non-crystalline GeSeS (atomic ratio Ge:Se:S = 32:29:39); ML-r2SCAN+rVV10 (remark: a learned potential made the glass); E-modulus 14.9 GPa
non-crystalline Al–B–O–N (37.8 at.% Al, 6.1 at.% B, 36.4 at.% O and 19.6 at.% N); ML-r2SCAN+rVV10 (remark: a learned potential made the glass); E-modulus 177 GPa
non-crystalline PbScS (atomic ratio Pb:Sc:S = 21:8:71); ML-r2SCAN+rVV10 (remark: a learned potential made the glass); E-modulus 21.7 GPa
non-crystalline Hf–Sc–O (32.5 at.% Hf, 1 at.% Sc and 66.5 at.% O); ML-r2SCAN+rVV10 (remark: a learned potential made the glass); E-modulus 152 GPa
amorphous Hf53Al26Ti21 oxide; ML-r2SCAN+rVV10 (remark: a learned potential made the glass); E-modulus 147 GPa
a-CoBC (atomic ratio Co:B:C = 84:10:6); ML-r2SCAN meta-GGA (remark: a learned potential made the glass; the modulus is about 15% above a fully relaxed glass's); E-modulus 165 GPa
amorphous C34Si24B21Cu21 at 2.934 g/cm³; ML-r2SCAN+rVV10 (remark: a learned potential made the glass); E-modulus 282 GPa
a-CoCuP (atomic ratio Co:Cu:P = 66:20:14); ML-r2SCAN meta-GGA (remark: a learned potential made the glass; the modulus is about 15% above a fully relaxed glass's); E-modulus 140 GPa
non-crystalline Sn–Ca–O–N (40.4 at.% Sn, 2.6 at.% Ca, 4.6 at.% O and 52.5 at.% N); ML-r2SCAN+rVV10 (remark: a learned potential made the glass); E-modulus 108 GPa
non-crystalline Zn–Bi–Si–O (24.7 at.% Zn, 10.4 at.% Bi, 8.2 at.% Si and 56.7 at.% O); ML-r2SCAN+rVV10 (remark: a learned potential made the glass); E-modulus 69 GPa
non-crystalline W–Zr–Al–O (11 at.% W, 10.3 at.% Zr, 10 at.% Al and 68.7 at.% O); ML-r2SCAN+rVV10 (remark: a learned potential made the glass); E-modulus 79 GPa
amorphous Ta97Er3 oxynitride with 28% N; ML-r2SCAN+rVV10 (remark: a learned potential made the glass); E-modulus 123 GPa
non-crystalline Si–P–Ca–O (13.1 at.% Si, 11.8 at.% P, 9.7 at.% Ca and 65.4 at.% O); ML-r2SCAN+rVV10 (remark: a learned potential made the glass); E-modulus 57 GPa
amorphous Zn74Si13In13 oxide; ML-r2SCAN+rVV10 (remark: a learned potential made the glass); E-modulus 91 GPa
non-crystalline Zr–Ta–Hf–O (21.1 at.% Zr, 8.6 at.% Ta, 2.2 at.% Hf and 68.1 at.% O); ML-r2SCAN+rVV10 (remark: a learned potential made the glass); E-modulus 128 GPa
amorphous S70B30 oxynitride with 20% N; ML-r2SCAN+rVV10 (remark: a learned potential made the glass); E-modulus 48.5 GPa
non-crystalline Si–Zr–O–N (36.5 at.% Si, 1.9 at.% Zr, 30.8 at.% O and 30.8 at.% N); ML-r2SCAN+rVV10 (remark: a learned potential made the glass); E-modulus 161 GPa
amorphous La62Fe26Si12 oxide; ML-r2SCAN+rVV10 (remark: a learned potential made the glass); E-modulus 79 GPa
non-crystalline Nb–La–O (18 at.% Nb, 14.8 at.% La and 67.2 at.% O); ML-r2SCAN+rVV10 (remark: a learned potential made the glass); E-modulus 75 GPa
amorphous Fe77Zr16Co7; ML-r2SCAN meta-GGA (remark: a learned potential made the glass; the modulus is about 15% above a fully relaxed glass's); E-modulus 127 GPa
amorphous B52Al48 oxynitride with 55% N; ML-r2SCAN+rVV10 (remark: a learned potential made the glass); E-modulus 147 GPa
amorphous C64Si16H20 at 2.373 g/cm³; ML-r2SCAN+rVV10 (remark: a learned potential made the glass); E-modulus 204 GPa
non-crystalline HfTeSe (atomic ratio Hf:Te:Se = 31:34:35); ML-r2SCAN+rVV10 (remark: a learned potential made the glass); E-modulus 36.6 GPa
non-crystalline La–Zr–Hf–O (26.4 at.% La, 6.4 at.% Zr, 4.9 at.% Hf and 62.3 at.% O); ML-r2SCAN+rVV10 (remark: a learned potential made the glass); E-modulus 93 GPa